According to ML-r²SCAN+U, K2NaMnF6 (C2/m) (at 300 K) has a phonon frequency below which 50% of the heat is carried of 50.6 cm-1.